Learned estimates of DFT results for materials that may not exist (not calculations):

ML-r2SCAN run on Ba5 Pt10 Rh12 Ru3 in I41/a, No. 88 finished: Poisson ratio = 0.32
ML-r2SCAN run on Cd7 Cu1 O32 Ti12 in P-1, No. 2 finished: Poisson ratio = 0.34
ML-r2SCAN+rVV10 run on Hf2PS2 in P63/mmc finished: Poisson ratio = 0.25
ML-r2SCAN run on Pb1 Si3 Sr3 in Cmcm, No. 63 finished: Poisson ratio = 0.21